These notes report only estimates from a machine-learned model of what the named methods would give, not calculations or measurements. Some random noise has been added.

The ML-predicted HSE06 hybrid DFT prediction for the binding energy (positive if they attract) (between neutral defects) of Na_Si–Sb_C in zinc-blende silicon carbide is 3.7 eV.
In ML-predicted r2SCAN meta-GGA, the best-site segregation energy (interface minus semiconductor interior) associated with Sb substituting for Ge sitting between the Mo3Si film and the Ge(111) surface (remark: an idealized interface) is -1.0 eV.
Checked the ML-predicted r²SCAN+rVV10 relaxed separation work (lower of the values for leaving the impurity on the film or on the substrate) for Pb(001) deposited over 2.7 atoms/nm² of B on calcium hexaboride-type LaB6(111) (remark: this method has passed no lab check, and failed one on pairs that react) and got about 1.29 J m⁻².
The E_bind (neutral defects, > 0 is attractive) obtained with ML-predicted HSE06 hybrid DFT for a scandium interstitial defect neighboring lanthanum-site arsenic in hexagonal lanthana is 3.1 eV.
Here the work of separation for RuAl(110) bonded to Y-terminated aluminium diboride-type YB2(11-21) with 1.3e15 Zr atoms per square centimetre in between (remark: this method has passed no lab check, and failed one on pairs that react) is given by ML-predicted r²SCAN+rVV10 as 2.59 J m⁻².
For one Se atom in place of a host Si atom at the boundary between Si(111) and a film of V3Ge (relaxed from COD 1538974) (remark: an idealized interface), the segregation energy (minimum dopant energy over interface sites minus its energy within the semiconductor) expected from ML-predicted r2SCAN meta-GGA is about -2.08 eV.
The incremental binding energy (separate cluster and interstitial minus the combined complex, all neutral) obtained with ML-predicted HSE06 hybrid DFT for the Hf interstitial added to a cluster of two Be substituted next to a vacancy in diamond-cubic Ge is 3.09 eV.
[ML-predicted r2SCAN meta-GGA] The film-substrate work of separation (including relaxation, with the impurity remaining on the surface where it is more stable) for a layer of Ir(111) on a substrate of M′-fergusonite-type YTaO4(010) with a sheet density of 1.1e15 B atoms per cm² sandwiched between them (remark: not checked against measurements) is 1.3 J m⁻².
The ML-predicted HSE06 hybrid DFT functional places the E_bind (energy released on pairing) for neutral defects for Mo on Sr's site next to S on O's site in tetragonal SrTiO3 (I4/mcm) at 0.79 eV.
Within the ML-predicted r2SCAN meta-GGA approximation, the segregation energy (energy change on moving the dopant from inside the semiconductor to its most stable interface site) for a substitutional Al atom at the interface of TaNi3 on Si(001) (remark: an idealized interface) takes the value -0.9 eV.
The entry for a complex of substitutional H on the O site and B in an interstitial position in ordered Hf0.5Zr0.5O2 (Pc, alloy in an ordered configuration) records the ML-predicted HSE06 hybrid DFT pairing energy (neutral defects, positive = bound) as 1.03 eV.
The ML-predicted HSE06 hybrid DFT binding energy (positive if they attract) (between neutral defects) for the Pt<sub>Si</sub>–Zr<sub>Si</sub> complex in zinc-blende SiGe (modeled as an ordered alloy) is 0.95 eV.
For a substitutional Sb impurity at the O site neighboring Pd in an interstitial position in A-lanthanum(III) oxide, the association energy (> 0 is attractive) for neutral defects at the ML-predicted HSE06 hybrid DFT level of theory is 3.7 eV.
The pair binding energy for neutral defects (energy cost of separating the pair) that ML-predicted HSE06 hybrid DFT assigns to substitutional Cl neighboring the Pd interstitial in diamond-cubic Ge (Fd3̄m) is 1.9 eV.
The ML-predicted HSE06 hybrid DFT binding energy (positive if they attract) (between neutral defects) for a defect pair of boron on a lattice site and carbon on a lattice site in diamond-cubic germanium is about 0.0 eV.
For the As$_{Ge}$–In$_{Ge}$ center in diamond-cubic Ge (Fd$\bar{3}$m, cubic), the pairing energy (positive if bound) for neutral pair from neutral constituents expected from ML-predicted HSE06 hybrid DFT is about 1.3 eV.
Density functional theory with ML-predicted r2SCAN meta-GGA puts the interfacial work of separation (both surfaces relaxed, impurity retained by the one that binds it more strongly) for Cu(111) on anti-anatase-type Mo2N(001) with an amount of F equivalent to 0.20 ML where the two meet (remark: not checked against measurements) at 1.1 J m⁻².
